Machine-learning estimates, not calculations

Q: What does ML-r2SCAN+rVV10 give for Pm-3m YPd3(100) on Pm-3m RuAl(110)?
A: The separation work is 3.7 J/m^2.

Q: What does ML-r2SCAN+rVV10 give for Pm-3m MgPd(100) covered by Pm-3m CoAl(110)?
A: The separation work is 3.4 J/m^2.

Q: What does ML-r2SCAN+rVV10 give for P4/nmm ThOSe(001) on Fdd2 PdF4(100)?
A: The separation work is 1.5 J/m^2.

Q: What does ML-r2SCAN+rVV10 give for a V(110) coating on GaN(11−20) (remark: this method failed its lab check)?
A: The ideal work of separation (W_sep) is 3.4 J/m^2.

Task: estimate the ML-r2SCAN+rVV10 result for Pm-3m ErMg(110) on Fd-3m YRh2(110).
Answer: separation work 3.5 J/m^2

Q: What does ML-r2SCAN+rVV10 give for Fm-3m NaBr(100) covered by Fm-3m Al(100) (remark: this method failed a lab check: work of separation)?
A: The separation work is 0.3 J/m^2.

Q: What does ML-r2SCAN+rVV10 give for Im-3m Nb(111) on P63/mmc SrIn2P2(0001) (remark: this method failed a lab check: work of separation)?
A: The separation work is 2.9 J/m^2.

Task: estimate the ML-r2SCAN+rVV10 result for Pnnm RuSb2(010) covered by Fdd2 Y3Ge5(011) (remark: this method failed a lab check: work of separation).
Answer: separation work 1.5 J/m^2

Q: What does ML-r2SCAN+rVV10 give for R-3c Zr3O(10-11) covered by P63/mmc Ho(10-10)?
A: The separation work is 3.1 J/m^2.

Q: What does ML-r2SCAN+rVV10 give for P-6m2 InSe(0001) covered by P63/mmc Ti3SiC2(0001) (remark: this method failed a lab check: work of separation)?
A: The separation work is 2.4 J/m^2.

Q: What does ML-r2SCAN+rVV10 give for R-3 Pd20Te7(11-20) covered by P63/mmc Zr2InN(10-10)?
A: The separation work is 2.4 J/m^2.

Task: estimate the ML-r2SCAN+rVV10 result for CoAl(110) on K-ended KMgF3(001) (cubic perovskite structure) (remark: this method failed a lab check: a work of adhesion's change between two substrates).
Answer: ideal work of separation (W_sep) 0.3 J/m^2

Task: estimate the ML-r2SCAN+rVV10 result for Fm-3m NaBr(100) covered by Fm-3m Pd(111) (remark: this method failed a lab check: work of separation).
Answer: separation work 0.7 J/m^2

Task: estimate the ML-r2SCAN+rVV10 result for P-3m1 SrMg2Bi2(0001) covered by Fm-3m ScSb(100) (remark: this method failed a lab check: work of separation).
Answer: separation work 0.9 J/m^2

Task: estimate the ML-r2SCAN+rVV10 result for P21/m PbTi3O7(001) covered by I4/mcm CsN3(110).
Answer: separation work 0.3 J/m^2

Task: estimate the ML-r2SCAN+rVV10 result for Fm-3m BaSe(100) on I-42m Zr3GeO8(101).
Answer: separation work 1.2 J/m^2

Task: estimate the ML-r2SCAN+rVV10 result for Pbam Ti9Se2(100) covered by Im-3m Mo(100).
Answer: separation work 5.3 J/m^2

Task: estimate the ML-r2SCAN+rVV10 result for F-43m InP(111)B covered by Fddd RuGa2(001).
Answer: separation work 1.9 J/m^2

Q: What does ML-r2SCAN+rVV10 give for R-3c Zr3O(10-11) on Pbcn Mo2C(010)?
A: The separation work is 4.5 J/m^2.

Task: estimate the ML-r2SCAN+rVV10 result for Fm-3m LaN(100) covered by P63/mmc ZrNi3(0001) (remark: this method failed a lab check: work of separation).
Answer: separation work 1.8 J/m^2

Q: What does ML-r2SCAN+rVV10 give for I-4 Cu2ZnSnSe4(100) covered by Fm-3m Ag(100) (remark: this method failed a lab check: work of separation)?
A: The separation work is 1.3 J/m^2.

Task: estimate the ML-r2SCAN+rVV10 result for R-3c Al2O3(0001) covered by P4/mmm FeNi(101) (remark: this method failed a lab check: work of separation).
Answer: separation work 2.1 J/m^2

Task: estimate the ML-r2SCAN+rVV10 result for Pnma PtGe(001) covered by Pm-3m ScPd3(100).
Answer: separation work 3.1 J/m^2

Task: estimate the ML-r2SCAN+rVV10 result for R-3c NdAlO3(01-12) covered by Cmc21 Ca3Ti2O7(100).
Answer: separation work 1.5 J/m^2

Task: estimate the ML-r2SCAN+rVV10 result for F-43m ZnSe(111)A covered by F-43m InP(111)A.
Answer: separation work 0.8 J/m^2

Task: estimate the ML-r2SCAN+rVV10 result for Pm-3m SmRh(100) covered by P4/mbm YB4(001).
Answer: separation work 4.6 J/m^2

Q: What does ML-r2SCAN+rVV10 give for P63/mmc Mg(0001) covered by R-3m Pt2Te3(0001)?
A: The separation work is 0.8 J/m^2.

Q: What does ML-r2SCAN+rVV10 give for Cmcm LaRh(001) on Fm-3m Ag(111)?
A: The separation work is 1.9 J/m^2.

Task: estimate the ML-r2SCAN+rVV10 result for Pmn21 WTe2(001) on P63/mmc Lu(10-11).
Answer: separation work 2 J/m^2

Q: What does ML-r2SCAN+rVV10 give for R-3 ZnPtF6(01-12) covered by Fd-3m LaRh2(110) (remark: this method failed a lab check: work of separation)?
A: The separation work is 4.3 J/m^2.

Q: What does ML-r2SCAN+rVV10 give for Cmce Bi2TeO6(010) on Pm-3m SrTiO3(100)?
A: The separation work is 1.6 J/m^2.

Task: estimate the ML-r2SCAN+rVV10 result for Pm-3m PdCu3(100) covered by Pnma HfSi(210).
Answer: separation work 3.5 J/m^2